* Sr₁₄Hf₂In₂₁FeGe₇Pt₂₈ [P1]: ML-r²SCAN predicted band gap 0.0 eV
* La-Au-Sc compound La₃AuSc₂ [P4/mmm]: ML-r²SCAN predicted band gap 0.0 eV
* Sb₂CuOsO₆ [P2₁/c]: ML-r²SCAN predicted band gap 0.2 eV
* InIrO4 [P4/nmm]: ML-r²SCAN predicted band gap 0.0 eV
* Ba₃Mg₄Ge₄ (barium magnesium germanide) [Immm]: ML-r²SCAN predicted band gap 0.0 eV
* La3Cu2Ga [Cmmm]: ML-r²SCAN predicted band gap 0.0 eV
* Lu3InTe2 [Immm]: ML-r2SCAN+rVV10 predicted band gap 0.0 eV
* Ce-V-Co-Ni compound Ce₂V₆Co₁₂Ni₉ [Pnma]: ML-r²SCAN predicted band gap 0.0 eV